Surrogate-model predictions

When the vacancy–O complex (Va_In–Oᵢ) in c-diindium trioxide is calculated with ML-predicted hybrid DFT (HSE06), the E_bind for Fermi level in the middle of the gap (isolated defects minus complex) is 1.73 eV.

We ran estimated hybrid DFT (HSE06) on the Li–Y complex (Li_Ga–Y_Ga) in β-gallium sesquioxide and found that its E_bind for (Li_Ga-Y_Ga)²⁻ from Li_Ga²⁻ + Y_Ga⁰ (isolated defects minus complex) is 0.2 eV.

We ran estimated hybrid DFT (HSE06) on Mg on Si's site next to Pt on Si's site in 4H-SiC in P63mc and found that its E_bind for Fermi level in the middle of the gap (isolated defects minus complex) is 0.14 eV.

We ran surrogate hybrid DFT (HSE06) on Nb on Si's site next to O on N's site in beta-Si3N4 in P63/m and found that its E_bind for (Nb_Si-O_N)²⁺ from Nb_Si⁺ + O_N⁺ (isolated defects minus complex) is -0.39 eV.

We ran ML-predicted hybrid DFT (HSE06) on the K–Be complex (K_Si–Beᵢ) in zircon (ZrSiO₄) and found that its E_bind for (K_Si-Beᵢ)⁻ from K_Si³⁻ + Beᵢ²⁺ (isolated defects minus complex) is 3.24 eV.

We ran ML-hybrid DFT (HSE06) on a Br-for-As substitution adjacent to the F interstitial in GaAs and found that its E_bind for Fermi level at the valence band maximum (isolated defects minus complex) is 0.54 eV.

When the Li–Mn complex (Liᵢ–Mnᵢ) in c-elemental silicon is calculated with estimated hybrid DFT (HSE06), the E_bind for Fermi level at the conduction band minimum (isolated defects minus complex) is 0.49 eV.

We ran ML-estimated hybrid DFT (HSE06) on the Be–Fe complex (Be_Al–Fe_Al) in alpha-aluminum(III) oxide in R3̄c and found that its E_bind for (Be_Al-Fe_Al)³⁻ from Be_Al⁻ + Fe_Al²⁻ (isolated defects minus complex) is -0.73 eV.

When the Br–Se complex (Br_O–Se_O) in hafnium zirconate in Pc (chemically ordered alloy) is calculated with estimated hybrid DFT (HSE06), the E_bind for (Br_O-Se_O)⁻ from Br_O⁻ + Se_O⁰ (isolated defects minus complex) is 0.59 eV.

We ran estimated hybrid DFT (HSE06) on the Li–Y complex (Li_Mg–Y_Mg) in rock-salt magnesium monoxide and found that its E_bind for Fermi level in the middle of the gap (isolated defects minus complex) is 0.56 eV.

When the N–Cl complex (N_S–Clᵢ) in molybdenite (moly disulfide) in P6₃/mmc is calculated with ML-hybrid DFT (HSE06), the E_bind for (N_S-Clᵢ)⁰ from N_S⁻ + Clᵢ⁺ (isolated defects minus complex) is 1.54 eV.

We ran ML-hybrid DFT (HSE06) on the Sb–Si complex (Sb_In–Si_Zn) in indium gallium zinc oxide in P2/m (chemically ordered alloy) and found that its E_bind for Fermi level at the conduction band minimum (isolated defects minus complex) is -0.91 eV.